Properties predicted by machine learning for real and hypothetical materials (not first-principles results)

Task: estimate the ML-r2SCAN meta-GGA result for TiTeO5 (space group C2/c).
Answer: hole polaron mass 4.4 m_e

Task: estimate the ML-r2SCAN meta-GGA result for ZnSiAs2 (space group P-4).
Answer: hole polaron mass 0.261 m_e

Q: What does ML-r2SCAN meta-GGA give for CrTaO4 (space group P21/c)?
A: The hole polaron mass is 6.1 m_e.

Task: estimate the ML-r2SCAN+rVV10 and r2SCAN result for HfInS6 (space group Pm).
Answer: hole polaron mass 1.67 m_e

Task: estimate the ML-r2SCAN meta-GGA result for K2LiGaP2 (space group Ibam).
Answer: hole polaron mass 1.77 m_e

Task: estimate the ML-r2SCAN meta-GGA result for Nd6Dy9P5O15 (space group P21/c).
Answer: hole polaron mass 1.00 m_e

Task: estimate the ML-r2SCAN+rVV10 and r2SCAN result for La2NiSnS6 (space group Pmn21).
Answer: hole polaron mass 1.73 m_e

Task: estimate the ML-r2SCAN meta-GGA result for IrCON2 (space group P21).
Answer: hole polaron mass 2.29 m_e

Q: What does ML-r2SCAN meta-GGA give for Ba3ZnTa2S9 (space group P-3m1)?
A: The hole polaron mass is 1.15 m_e.

Task: estimate the ML-r2SCAN meta-GGA result for Rb4NaLiAl2P4 (space group P21/c).
Answer: hole polaron mass 3.44 m_e

Task: estimate the ML-r2SCAN meta-GGA result for MgGa2CuNiO6 (space group P1).
Answer: hole polaron mass 7.4 m_e

Q: What does ML-r2SCAN+rVV10 and r2SCAN give for GaBiSe3 (space group P21/m)?
A: The hole polaron mass is 1.11 m_e.

Q: What does ML-r2SCAN+rVV10 and r2SCAN give for BaBe2Si2O7 (space group Pmn21)?
A: The hole polaron mass is 16.5 m_e.

Task: estimate the ML-r2SCAN meta-GGA result for Ca2Zn3As2O2 (space group Pmn21).
Answer: hole polaron mass 0.56 m_e

Task: estimate the ML-r2SCAN+rVV10 and r2SCAN result for Ba2BiAlS5 (space group Cmc21).
Answer: hole polaron mass 2.41 m_e

Task: estimate the ML-r2SCAN+rVV10 and r2SCAN result for LaSc2In3Se6 (space group C2/m).
Answer: hole polaron mass 0.272 m_e

Task: estimate the ML-r2SCAN meta-GGA result for Ca2PN3 (space group Cmce).
Answer: hole polaron mass 2.31 m_e

Task: estimate the ML-r2SCAN meta-GGA result for Cd4Si3SnP8 (space group P-1).
Answer: hole polaron mass 0.44 m_e

Task: estimate the ML-r2SCAN meta-GGA result for GeTiO4 (space group P2/c).
Answer: hole polaron mass 4.1 m_e

Task: estimate the ML-r2SCAN meta-GGA result for La2TiS5 (space group Pnma).
Answer: hole polaron mass 0.66 m_e

Task: estimate the ML-r2SCAN meta-GGA result for AgAl3P2Se2 (space group P-4m2).
Answer: hole polaron mass 1.21 m_e

Q: What does ML-r2SCAN+rVV10 and r2SCAN give for GeP2S6 (space group C2)?
A: The hole polaron mass is 1.39 m_e.

Q: What does ML-r2SCAN meta-GGA give for chalcopyrite BeGeP2?
A: The hole polaron mass is 0.340 m_e.

Q: What does ML-r2SCAN meta-GGA give for Ba4ThTePd2O12 (space group R3m)?
A: The hole polaron mass is 9.1 m_e.